Formula & Space group & Case & Method & Remark & Result \\
\hline
calcium titanium oxide (Ca₃TiO₅) & #140 & (110) surface & ML-r²SCAN & - & VBM depth below vacuum 4.74 eV \\
amorphous Al₂O₃ covered by Fe₃Sn & - & - & ML-r²SCAN & a learned potential made the glass; this method failed a lab check & Φ_m,eff 4.54 eV \\
Zn-Ga-Cu compound Zn₅Ga₅Cu & #160 & - & ML-r²SCAN+rVV10 & - & enthalpy of formation 0.05 eV atom⁻¹ \\
Fe-Cu-Au compound Fe₉Cu₈Au₄ & #164 & (0001) surface & ML-GGA-PBEsol & - & surface energy per unit area 1.07 J m-2 \\